S4Sn3Sr (Pm), Gd(Sn) center, at the allowed chemical potentials that minimize its formation energy
functional: ML-r2SCAN+rVV10 with HSE06 band edges
remark: further charges may be stable
defect formation energy at mid-gap: 0.66 eV

Ir3Ti (Pm-3m), Ir/Ti site exchange, charge: 0
functional: ML-DFT-r2SCAN
energy cost of swapping two nearby atoms: 2.40 eV

AlBi2La (I4mm)
functional: ML-DFT-r2SCAN
plasma energy ħω_p: 3.61 eV

MgZrPt6 (P4/mmm)
functional: ML-DFT-r2SCAN
K_0: 221 GPa

interface of LaAlxLu1−xO3 (x = 0.5) with SrZrO3, coherently strained to (001)-oriented AgTaO3
functional: an ML model of a dielectric-dependent hybrid + SOC
remark: this method failed a lab check
VBO (LaAl0.5Lu0.5O3 relative to SrZrO3): 0.73 eV

La5Mo2O12 (C2), at 300 K
functional: ML-r2SCAN+U
lattice thermal conductivity without isotope scattering: 5.0 W m⁻¹ K⁻¹

Cl15CrIn6Mn3 (Pbam)
functional: ML-r2SCAN+U+rVV10
formation energy: -1.27 eV/atom

LiPm6S5 (C2/m), V(S)× center, S-rich
functional: ML-DFT-r2SCAN
energy of formation: 4.99 eV